Estimated by a model fitted to DFT

ML-estimated HSE run on bixbyite In2O3 (space group Ia-3), F on O's site next to interstitial Ni (remark: shallow levels aren't counted) finished: (3+/2+) thermodynamic transition level below the conduction band edge = 0.94 eV
surrogate HSE run on monoclinic HfZrO4 (space group Pc), P-Sc pair (P_{Hf}–Sc_{Hf}), alloy in an ordered configuration (remark: shallow levels aren't counted) finished: (+/0) thermodynamic transition level above the valence band edge = 0.73 eV